ML-r²SCAN gives MgGa2SnN4 (Pc) (temperature: 300) a mean lattice thermal conductivity with one isotope of each element at 300 K by the Boltzmann equation in r2SCAN of 70 W/(m K).

ML-r²SCAN predicts that Rb4Ca7Pb6Se10 (R3c) (temperature: 300) has a mean lattice thermal conductivity with one isotope of each element at 300 K by the Boltzmann equation in r2SCAN of 0.8 W/(m K).

ML-r²SCAN predicts that Zn2GeSnP4 (P-4n2) has a mean lattice thermal conductivity with one isotope of each element at 300 K by the Boltzmann equation in r2SCAN of 43 W/(m K).

ML-r²SCAN gives Be4Zn4Se2S3O3 (P-1) (temperature: 300) a mean lattice thermal conductivity with one isotope of each element at 300 K by the Boltzmann equation in r2SCAN of 12 W/(m K).

ML-r2SCAN+U gives FrNiF3 (Pm-3m) (300 K) an isotopically pure lattice thermal conductivity of 4 W/(m K).

ML-r2SCAN+rVV10 gives RbMgAlSb2 (C2/m) a mean lattice thermal conductivity with one isotope of each element at 300 K by the Boltzmann equation in r2SCAN of 1.9 W/(m K).

ML-r²SCAN gives CsLi2F3 (P1) (300 K) an isotopically pure lattice thermal conductivity of 1.0 W/(m K).

ML-r2SCAN+U gives copper(II) hexafluorozirconate (R-3) (300 K) an isotopically pure lattice thermal conductivity of 2.5 W/(m K).

ML-r²SCAN predicts that K2Rb6HfSnO8 (P1) (temperature: 300) has a mean lattice thermal conductivity with one isotope of each element at 300 K by the Boltzmann equation in r2SCAN of 0.7 W/(m K).

ML-r²SCAN gives InScTe3 (Cc) a mean lattice thermal conductivity with one isotope of each element at 300 K by the Boltzmann equation in r2SCAN of 1.4 W/(m K).

ML-r2SCAN+rVV10 gives RbHoCdSe3 (Cmcm) (300 K) an isotopically pure lattice thermal conductivity of 1.3 W/(m K).

ML-r2SCAN+rVV10 gives WS2Br2 (P-1) (at 300 K) an isotopically pure lattice thermal conductivity of 3.1 W/(m K).

ML-r²SCAN predicts that AuIO3 (P6_3) (300 K) has an isotopically pure lattice thermal conductivity of 1.9 W/(m K).

ML-r²SCAN gives Cs2B12Br12 (P4/mbm) (300 K) an isotopically pure lattice thermal conductivity of 0.5 W/(m K).

ML-r²SCAN predicts that zinc silicon phosphide (I-42d) (temperature: 300) has a mean lattice thermal conductivity with one isotope of each element at 300 K by the Boltzmann equation in r2SCAN of 31 W/(m K).

ML-r²SCAN gives LaAgHf2N4 (P-3m1) (300 K) an isotopically pure lattice thermal conductivity of 6 W/(m K).

ML-r²SCAN gives strontium yttrium ruthenate (C2/m) (300 K) an isotopically pure lattice thermal conductivity of 2.9 W/(m K).

ML-r²SCAN predicts that Ta12Si9Ir16N8 (P6_3/mmc) (300 K) has an isotopically pure lattice thermal conductivity of 7 W/(m K).

ML-r²SCAN predicts that Mg2GaTaO6 (R3) has a mean lattice thermal conductivity with one isotope of each element at 300 K by the Boltzmann equation in r2SCAN of 7 W/(m K).

ML-r2SCAN+rVV10 gives CsKSnP2 (Pbcm) (300 K) an isotopically pure lattice thermal conductivity of 0.9 W/(m K).

ML-r2SCAN+rVV10 predicts that Li2AcBS4 (I-42m) has a mean lattice thermal conductivity with one isotope of each element at 300 K by the Boltzmann equation in r2SCAN of 4 W/(m K).

ML-r2SCAN+U gives Sr2NiPdO5 (Cmc2_1) (300 K) an isotopically pure lattice thermal conductivity of 5 W/(m K).

ML-r²SCAN predicts that Ba4Gd6O12S (I-43m) (300 K) has an isotopically pure lattice thermal conductivity of 2.4 W/(m K).

ML-r²SCAN gives CdYO(BO3) (Pnma) (at 300 K) an isotopically pure lattice thermal conductivity of 4 W/(m K).

ML-r2SCAN+U predicts that MnB8PtO14 (Cmm2) (300 K) has an isotopically pure lattice thermal conductivity of 16 W/(m K).

ML-r²SCAN predicts that Na2O3 (R-3c) (300 K) has an isotopically pure lattice thermal conductivity of 4 W/(m K).

ML-r²SCAN gives GdBiO3 (R3c) (at 300 K) an isotopically pure lattice thermal conductivity of 3.2 W/(m K).

ML-r2SCAN+U gives MgZnGeO4 (P4_122) (300 K) an isotopically pure lattice thermal conductivity of 17 W/(m K).

ML-r2SCAN+rVV10 predicts that HfTeSe4 (P2/m) has a mean lattice thermal conductivity with one isotope of each element at 300 K by the Boltzmann equation in r2SCAN of 4 W/(m K).

ML-r2SCAN+rVV10 predicts that K2Na3InS4 (P-1) (temperature: 300) has a mean lattice thermal conductivity with one isotope of each element at 300 K by the Boltzmann equation in r2SCAN of 0.7 W/(m K).

ML-r²SCAN predicts that K3Mg3Pt4F25 (P2_1/c) (300 K) has an isotopically pure lattice thermal conductivity of 1.0 W/(m K).

ML-r²SCAN gives LaHfNbO5 (Pbca) (at 300 K) an isotopically pure lattice thermal conductivity of 6 W/(m K).